# A fitted model's guesses for known or invented materials (not simulated directly)

ML-r²SCAN predicts that TmLuSi5Pd3 [P-1, #2] has a product of bulk resistivity and mean free path (ρ0λ) along the optimal axis of 16 ×10⁻¹⁶ Ω m².
ML-r²SCAN predicts that Pt5Au2Ag [I4/mmm, #139] has a product of bulk resistivity and mean free path (ρ0λ) along the optimal axis of 8 ×10⁻¹⁶ Ω m².
ML-r²SCAN predicts that IrAl2Ti4Sc [I-4m2, #119] has a product of bulk resistivity and mean free path (ρ0λ) along the optimal axis of 23 ×10⁻¹⁶ Ω m².
ML-r²SCAN gives Ca5Al5Sn [P-6m2] a product of bulk resistivity and mean free path (ρ0λ) along the optimal axis of 30 ×10⁻¹⁶ Ω m².
ML-r²SCAN gives Bi2Ir4Ca [P4_2/mnm, #136] a product of bulk resistivity and mean free path (ρ0λ) along the optimal axis of 15 ×10⁻¹⁶ Ω m².
ML-r²SCAN predicts that PdIr3Sc4 [P4/mmm, #123] has a product of bulk resistivity and mean free path (ρ0λ) along the optimal axis of 12 ×10⁻¹⁶ Ω m².
ML-r²SCAN gives C14 Ru2Sc a product of bulk resistivity and mean free path (ρ0λ) along the optimal axis of 9 ×10⁻¹⁶ Ω m².
ML-r²SCAN predicts that Zr4RuGa [C2/c] has a product of bulk resistivity and mean free path (ρ0λ) along the optimal axis of 16 ×10⁻¹⁶ Ω m².